Surrogate-model predictions

4H-carborundum, H-P pair (H<sub>Si</sub>–P<sub>C</sub>)
functional: ML-predicted HSE06
binding energy (energy cost of separating the pair) for H<sub>Si</sub><sup>2-</sup> + P<sub>C</sub><sup>+</sup> ⇌ (H<sub>Si</sub>-P<sub>C</sub>)<sup>-</sup>: 2.75 eV

o-hafnium(IV) oxide [Pca2<sub>1</sub>, orthorhombic], Ta-N pair (Ta<sub>Hf</sub>–N<sub>i</sub>)
functional: ML-predicted HSE06
binding energy (energy cost of separating the pair) for Ta<sub>Hf</sub><sup>+</sup> + N<sub>i</sub><sup>-</sup> ⇌ (Ta<sub>Hf</sub>-N<sub>i</sub>)<sup>0</sup>: 0.52 eV